Surrogate-model predictions

| compound | symmetry | system | theory | remark | result |
|---|---|---|---|---|---|
| α-quartz SiO2 | P3221 | Al on Si's site next to Li on Si's site | ML-HSE06 | shallow levels aren't counted | (+1/0) level measured from the valence band maximum 1.24 eV |
| cubic Y2O3 | - | complex of arsenic at an oxygen site and fluorine on the oxygen site | ML-HSE06 | - | charge-conserving binding energy for As_O(+3) + F_O(+1) → As_O–F_O(+4) -0.42 eV |
| monoclinic Ga2O3 | - | C at a site normally held by O adjacent to Sr substituting for Ga | ML-HSE06 | - | binding energy (Fermi level at the conduction band's bottom) -1.19 eV |
| zircon-type ZrSiO4 | - | Ag on Zr's site next to Ca on Si's site | ML-estimated HSE06 | - | pair binding energy (Ag_Zr(0) + Ca_Si(+2) → Ag_Zr–Ca_Si(+2)) 1.19 eV |